Estimates, from a fitted model

For each compound: ML-estimated band gap energy [electron volts]; ML-estimated highest phonon frequency [THz]; ML-estimated thermal conductivity [W/(m K)]
Ti3LaNdK2O10 is 3.40 25.6 1.62
AgCsGeTe3 is 0.73 7.29 0.351
CeNaTe2 is 1.81 4.91 1.23
Pb0.1Sn0.9Se0.7Te0.3 is 0.34 3.47 0.68
SrNaPS4 is 3.81 17.0 1.33
AlLi4Rb3Sb6O20 is 3.82 26.0 2.27
Cu2Zn0.57Cd0.43SnS4 is 1.41 10.8 2.84
Ga0.45Zn0.55Sb0.6Se0.4 is 1.14 7.20 5.7
SnFe2SF7 is 2.94 18.6 1.92
SrReO3 is 1.12 21.6 5.5
GdInNb2O8 is 4.39 24.6 2.65
AgLuTe2 is 1.20 4.60 0.95
Cs3Ag9Ta4S16 is 2.59 13.1 0.60
LaTeBr is 1.93 5.23 0.99
Cs4CuAg2Te2O8 is 2.08 22.3 0.78
Ti4Cu7Na2Cl4O14 is 2.10 25.7 2.21
Li2NiS2 is 1.18 13.7 3.20
Ni0.8Mg0.2Nb2O6 is 2.87 26.2 2.64
Na3.6Li0.4Hf3S14 is 2.42 14.0 1.53
NdCo0.98Ru0.02O3 is 0.78 20.0 4.47
MgHBr0.85Cl0.15 is 5.15 39.7 2.34
Na5Ag1.24Cu0.76As3Se9 is 1.70 8.59 0.53
Ti0.15Zr0.85O2 is 4.00 23.1 3.19
Ge0.1Sn0.9S2 is 2.37 11.4 2.59